Output of a DFT surrogate for materials that may not exist (not simulated directly).

Cl<sub>2</sub>H<sub>3</sub>K<sub>5</sub> [No. 12]; ML-r2SCAN+rVV10; effective mass of electrons 0.8 m_0
LaPb<sub>3</sub> on top of GaN(0001); ML-r2SCAN with HSE06 band edges (remark: this method failed a lab check); n-type barrier height 1.0 eV
Ag2BeGeS4 [I-4], Rh on Ge's site, in the growth that favours it most; ML-r2SCAN with HSE06 band edges (remark: further charges may be stable); energy of defect formation with the Fermi level at the gap centre 1.8 eV
Al<sub>27</sub>NSb<sub>26</sub> [No. 1]; ML-HSE06; predicted band-gap energy 1.3 eV
Ga<sub>2</sub>Ge<sub>2</sub>Ta [No. 99], (100)-oriented surface; ML-r2SCAN; hydrogen adsorption energy calculated with the r²SCAN functional -0.4 eV
1L MoS<sub>2</sub> in contact with 1T-TaS<sub>2</sub>; ML-r2SCAN+rVV10; unrelaxed work of separation W<sub>sep</sub> 0.3 J/m2
Si<sub>1−x</sub>Ge<sub>x</sub> (x = 0.15625)/AlAs heterostructure (substrate: GaAs(110)); ML-HSE06 with spin–orbit coupling (remark: this method failed a lab check); valence-band offset (first layer minus the second layer) 0.6 eV
non-crystalline 81.8Ta<sub>2</sub>O<sub>5</sub>–18.2WO<sub>3</sub> (mol%); ML-r2SCAN (remark: a learned potential made the glass); dielectric constant κ (static) 19
germanium(IV) fluoride [No. 217], (110)-oriented surface; ML-r2SCAN+rVV10; E<sub>vac</sub> − E<sub>VBM</sub> 10.3 eV
OsTa<sub>8</sub> [No. 139], neutral Os-site vacancy (V<sub>Os</sub>), Os-rich; ML-r2SCAN; E<sub>f</sub> 3.7 eV
non-crystalline Ge<sub>61</sub>In<sub>7</sub>Se<sub>32</sub>; ML-r2SCAN with HSE06's shift (remark: a learned potential made the glass; this method failed a lab check); predicted band gap energy by the Tauc method 0.5 eV
F<sub>8</sub>In<sub>2</sub>SrTi [No. 10]; ML-r2SCAN+U+rVV10; effective mass of electrons 5 m_0
Li3YGa2 [C2/m]; ML-r2SCAN+rVV10; B<sub>0</sub> 42 GPa
non-crystalline Ga<sub>23</sub>Ge<sub>30</sub>In<sub>27</sub>S<sub>20</sub>; ML-r2SCAN+rVV10 (remark: a learned potential made the glass); density ρ 5.3 g cm⁻³
hexagonal MoTe<sub>2</sub>(0001) covered by NbPd<sub>3</sub>(112), fit 2; ML-r2SCAN+rVV10 (remark: this method failed a lab check); ideal work of separation 1.2 J/m2
MgNi on top of HfSiO<sub>4</sub>, interfacial oxygen 2 nm⁻²; ML-r2SCAN (remark: a learned potential made the glass); unrelaxed work of separation 1.9 J/m2